# Values estimated by a neural network for known or invented materials

Q: What does ML-r²SCAN give for Sm3Y2In5Si4Sn6 in R-3m?
A: The avg. Im ε$_{inter}$ for λ from 800 to 2500 nm is 50.6.

Task: estimate the ML-r²SCAN result for Y$_{8}$SiAs$_{3}$Te$_{4}$ in R-3m, No. 166.
Answer: minimum reflectance of the dip 27.0 %

Q: What does ML-r²SCAN give for In$_{10}$MnTi$_{2}$ScBa$_{7}$ in R3, No. 146?
A: The imaginary part of the dielectric constant at a wavelength of 633 nm is 17.6.

Q: What does ML-r2SCAN+U and PBEsol+U give for ZrMnSbSe$_{4}$ in Cm, No. 8?
A: The maximum TSM electromechanical coupling k² is 5.6 %.